Values estimated by a neural network for known or invented materials (not calculations).

When cubic NbO3Rb is calculated with ML-r²SCAN+rVV10, the elastic tensor component C12 is 94 GPa.
When Mn3PtZn2 [Pm] is calculated with ML-r2SCAN, the elastic tensor component C12 is 88 GPa.
When Cu9PYZn [R3m] is calculated with ML-r2SCAN, the elastic tensor component C12 is 102 GPa.
When KAg(NO2)2 [Fdd2] is calculated with ML-r2SCAN, the elastic tensor component C12 is 17 GPa.
When CoRhSe16Sn8 [Cm] is calculated with ML-r2SCAN, the elastic tensor component C12 is 23 GPa.
When MgZnSe2 [R3m] is calculated with ML-r²SCAN+rVV10, the elastic tensor component C12 is 42 GPa.
We ran ML-r2SCAN on MgZn2InGaAu [Pmma] and found that its elastic tensor component C12 is 52 GPa.
We ran ML-r2SCAN on Cr3InMn2S8 [R-3m] and found that its elastic tensor component C12 is 63 GPa.
We ran ML-r2SCAN on P7Rh12Sc2 [P-6] and found that its elastic tensor component C12 is 171 GPa.
We ran ML-r²SCAN+rVV10 on BrTeCl3 [P212121] and found that its elastic tensor component C12 is 5 GPa.
When AuBaIn2Sn [I4/mmm] is calculated with ML-r2SCAN, the elastic tensor component C12 is 35 GPa.
When Ag33Ca6NiSb2Sr20 [I-4m2] is calculated with ML-r²SCAN+rVV10, the elastic tensor component C12 is 27 GPa.
When Mo3Pd6Pt15SbSn2 [I4mm] is calculated with ML-r2SCAN, the elastic tensor component C12 is 171 GPa.
When CaGaInO4 [Cmcm] is calculated with ML-r²SCAN+U, the elastic tensor component C12 is 67 GPa.
We ran ML-r²SCAN+rVV10 on Ga2GeMgN4 [Pmn2_1] and found that its elastic tensor component C12 is 114 GPa.
We ran ML-r2SCAN on Ru5Rh2 [C2/m] and found that its elastic tensor component C12 is 207 GPa.
We ran ML-r²SCAN+rVV10 on NaSn3Te4 [Cmmm] and found that its elastic tensor component C12 is 19 GPa.
When ordered Mg0.5Hg0.5Te [P3m1] is calculated with ML-r²SCAN+rVV10 and r²SCAN, the elastic tensor component C12 is 35 GPa.
We ran ML-r2SCAN on AlCa2Sb3 [C2] and found that its elastic tensor component C12 is 24 GPa.
When WCrNi2 [Pmm2] is calculated with ML-r2SCAN, the elastic tensor component C12 is 149 GPa.
When Hf2Pt [C2/c] is calculated with ML-r2SCAN, the elastic tensor component C12 is 128 GPa.
When Al5Hf15Ni6Rh2Sc16 [P-42_1m] is calculated with ML-r2SCAN, the elastic tensor component C12 is 70 GPa.
We ran ML-r2SCAN on Be12Mn [I4/mmm] and found that its elastic tensor component C12 is 1 GPa.
We ran ML-r2SCAN on AgFe6Mn15Zn3 [P2/m] and found that its elastic tensor component C12 is 65 GPa.
When Ag2GeHgSe3Te [Cm] is calculated with ML-r²SCAN+rVV10, the elastic tensor component C12 is 28 GPa.
We ran ML-r²SCAN+rVV10 on In32OP31 [P-43m] and found that its elastic tensor component C12 is 55 GPa.
We ran ML-r2SCAN on STi3Zr5 [P6_3/mcm] and found that its elastic tensor component C12 is 77 GPa.
We ran ML-r2SCAN on Dy2BC [C2/m] and found that its elastic tensor component C12 is 34 GPa.
We ran ML-r2SCAN on CeCo3Cu2 [P6/mmm] and found that its elastic tensor component C12 is 95 GPa.
We ran ML-r²SCAN+rVV10 and r²SCAN on Fr6HgSe4 [P6_3mc] and found that its elastic tensor component C12 is 15 GPa.
We ran ML-r2SCAN on CuLi5 [P4/mmm] and found that its elastic tensor component C12 is 15 GPa.
We ran ML-r²SCAN+rVV10 on As6La12PSb2 [I-42d] and found that its elastic tensor component C12 is 36 GPa.